Read every value below as a machine-learned estimate of what the stated method would give, not as a calculation or measurement. Some random noise has been added.

Method: estimated DFT-HSE06; property: neutral-pair binding energy (positive when the pair is more stable than its separate neutral parts); structure: a single Se vacancy paired with silicon at a site normally held by Mo at nearest-neighbour distance in ML MoSe2; value: about 2.4 eV.
In the case of a pair made of the Fe interstitial and a vanadium atom occupying a Be lattice site in wurtzite BeO (P6_3mc, no. 186), the binding energy (positive if they attract) (between neutral defects) from estimated DFT-HSE06 is 0.88 eV.
Entry for arsenic on the Se sublattice in the first coordination shell of an added manganese atom on top of the layer in ML WSe2: estimated DFT-HSE06 binding energy (separated minus paired, all defects neutral) = 1.52 eV.
The E_bind for neutral defects (isolated defects minus complex) that estimated DFT-HSE06 assigns to the Ta_{i}–W_{Ce} pair in ceria (CeO2) is 0.8 eV.
According to estimated DFT-HSE06, the association energy (energy cost of separating the pair) for neutral pair from neutral constituents for the Ru-Cu pair (RuTi–CuTi) in rutile (TiO2) equals 0.75 eV.
For a H interstitial next to Br on the O site in cubic Sc₂O₃ (Ia-3), the binding energy Eb (neutral defects, isolated defects minus complex) expected from estimated DFT-HSE06 is -0.5 eV.
The short answer is that the estimated DFT-HSE06 binding energy (positive if they attract) (between neutral defects) for a C–F defect pair (Cᵢ–F_Sb) in GaSb is about 2.8 eV.
The estimated DFT-HSE06 data give the pair binding energy (neutral pair from neutral constituents, > 0 is attractive) for H_{i}-Bi_{As} in CuAu-I ordered InGaAs2 (P-4m2, long-range-ordered alloy) as about 0.07 eV.
For the (Hfᵢ + Liᵢ) complex in wurtzite AlN (P6₃mc, no. 186), the E_bind (positive if bound) for neutral pair from neutral constituents expected from estimated DFT-HSE06 is 0.26 eV.
Q: What is the estimated DFT-HSE06 pair binding energy for neutral pair from neutral constituents (positive = bound) for a nearest-neighbor Sc_i–Cl_i pair in cuprite (cuprous oxide)? A: 2.57 eV.
For a vacancy of F next to Au on Ca's site in CaF2 (Fm-3m), the binding energy (positive if they attract) (between neutral defects) expected from estimated DFT-HSE06 is 5.2 eV.
Our estimated DFT-HSE06 estimate of the binding energy (positive if they attract) (between neutral defects) for a Sc–Mg defect pair (Sc_i–Mg_Sn) in rutile tin dioxide (P42/mnm, #136) is 5.3 eV.
For an interstitial Zn atom next to the Zr self-interstitial in monoclinic hafnium zirconium oxide HfZrO4 (No. 7, an ordered alloy), the binding energy (positive if they attract) (between neutral defects) expected from estimated DFT-HSE06 is -0.88 eV.
When an indium dopant on a nitrogen site adjacent to a selenium dopant on an oxygen site (InN–SeO) in sinoite (disilicon dinitride oxide) is treated with estimated DFT-HSE06, the binding energy (positive if they attract) (between neutral defects) is about 0.37 eV.
